Properties predicted by machine learning for real and hypothetical materials:

La<sub>4</sub>Pd<sub>2</sub>Ca<sub>5</sub> in No. 10 | ML-DFT (r2SCAN) | imaginary part of the interband dielectric function at 1.5 eV 19
Y<sub>4</sub>InPBi in No. 63 | ML-DFT (r2SCAN) | imaginary part of the interband dielectric function at 1.5 eV 16
VTaC in No. 31 | ML-DFT (r2SCAN) | imaginary part of the interband dielectric function at 1.5 eV 28
Ba<sub>5</sub>SnSN in No. 119 | ML-r2SCAN+rVV10 | imaginary part of the interband dielectric function at 1.5 eV 5.9
Zn<sub>3</sub>Sn<sub>2</sub>Ir<sub>2</sub>W<sub>4</sub> in No. 2 | ML-DFT (r2SCAN) | imaginary part of the interband dielectric function at 1.5 eV 28
Mn<sub>2</sub>Pt<sub>9</sub>Cu in No. 123 | ML-DFT (r2SCAN) | imaginary part of the interband dielectric function at 1.5 eV 31
Ba<sub>8</sub>Pd<sub>3</sub>In<sub>4</sub>N<sub>5</sub> in No. 71 | ML-DFT (r2SCAN) | imaginary part of the interband dielectric function at 1.5 eV 10
Sc4Os12Ge in Im-3m | ML-DFT (r2SCAN) | imaginary part of the interband dielectric function at 1.5 eV 36
La<sub>2</sub>TiAgN in No. 123 | ML-DFT (r2SCAN) | imaginary part of the interband dielectric function at 1.5 eV 19
V<sub>4</sub>AlFeC<sub>2</sub> in No. 187 | ML-DFT (r2SCAN) | imaginary part of the interband dielectric function at 1.5 eV 28
NiRuZnGe in Pmmm | ML-DFT (r2SCAN) | imaginary part of the interband dielectric function at 1.5 eV 23
Pt6AuRu in P4/mmm | ML-DFT (r2SCAN) | imaginary part of the interband dielectric function at 1.5 eV 44
CaLa<sub>18</sub>Zn<sub>3</sub>Ga<sub>19</sub>Au<sub>8</sub> in No. 10 | ML-DFT (r2SCAN) | imaginary part of the interband dielectric function at 1.5 eV 26
Mg<sub>2</sub>Ir<sub>5</sub>B<sub>2</sub>P in No. 127 | ML-DFT (r2SCAN) | imaginary part of the interband dielectric function at 1.5 eV 15
VCr2NiAuS6 in P63/mmc | ML-r2SCAN+rVV10 | imaginary part of the interband dielectric function at 1.5 eV 9
HoHf4Si2As2 in P4/mmm | ML-DFT (r2SCAN) | imaginary part of the interband dielectric function at 1.5 eV 18